# Machine-learning estimates

formula & symmetry & case & method & remark & result \\
\hline
Zr$_{4}$NbFeIr$_{12}$ & P4/mmm & - & ML-PBEsol + SOC & - & phonon-limited resistivity at 300 K 18.1 μΩ cm \\
Sc$_{3}$O$_{2}$Cr$_{2}$ & R-3m & - & ML-r²SCAN+rVV10 & - & estimated band gap 0.00 eV \\
La$_{7}$Sn$_{3}$C$_{2}$ & Cmmm & - & ML-r²SCAN & - & bulk modulus 57 GPa \\
Ca$_{3}$Mg$_{3}$Zn$_{2}$Hg$_{2}$Se$_{10}$ & Pmn2$_{1}$ & - & ML-r²SCAN+rVV10, averaged at 300 K & - & mean hole mass 1.26 mₑ \\
VInBi2Te3Mo2S6 & P21/c & at 300 K & ML-r²SCAN+rVV10 & - & isotopically pure lattice thermal conductivity 2.72 W/(m K) \\
a-Si$_{0.93}$Hf$_{0.07}$O$_{1.455}$N$_{0.364}$ & - & - & ML-r²SCAN+rVV10 & a learned potential made the glass & formation energy -2.55 eV/atom \\
MgHf$_{2}$MnIr$_{2}$Al$_{2}$ & P-4m2 & (001) surface plane & ML-r²SCAN & - & work function 3.38 eV \\
NbC (100)/1L-WSi$_{2}$N$_{4}$ contact & - & - & ML-r²SCAN+rVV10 with HSE06 band edges & this method failed a lab check & electron barrier 0.48 eV \\
LaCs$_{3}$ & Pm-3m & - & ML-PBEsol + SOC & - & phonon-limited resistivity at 300 K 44.5 μΩ cm \\
Nb$_{4}$Ru$_{4}$Ir$_{5}$ & I4/m & - & ML-r²SCAN & - & shear modulus 141 GPa \\
Ir (111) coating on YF$_{3}$ (010) & - & - & ML-r²SCAN+rVV10 with HSE06 band edges & - & electron barrier 4.54 eV \\
RbPbLaF$_{6}$ & Imm2 & - & ML-HSE06 & - & electronic permittivity 2.54 \\
Ta$_{2}$W$_{2}$O$_{11}$ & R-3m & - & ML-r²SCAN & - & electronic permittivity 3.95 \\
BaNb2O6 & Pbam & La on Ba's site, in the growth that favours it most & ML-r²SCAN with HSE06 band edges & further charges may be stable & formation energy with Fermi level in mid gap -1.37 eV \\
K (110) coating on K-ended KMgF$_{3}$ (001) & - & - & ML-r²SCAN+rVV10 with HSE06 band edges & - & electron barrier 2.23 eV \\
Sr$_{3}$Mg$_{6}$Zn$_{5}$ & P4$_{1}$22 & - & ML-r²SCAN & - & plasma frequency 3.42 eV \\